Machine-learning estimates for real and hypothetical materials (not calculations):

compound, space group, system, theory, energy separation between the deepest defect level and the nearest band edge [eV]
MgGeAs2, I-42d, Cr on Ge's site, "ML-r2SCAN, against HSE06's band edges", 0.55